Machine-learning estimates, not calculations

| Compound | Method | Remark | Separation work [J m-2] |
|---|---|---|---|
| I4/mmm Pt2Si(100) grown on R-3m CuCrO2(1-102) | estimated r2SCAN+rVV10 | this method failed a lab check: work of separation | 1.38 |
| Pbcn V2C(010) on Fm-3m Al(111) | estimated r2SCAN+rVV10 | - | 3.57 |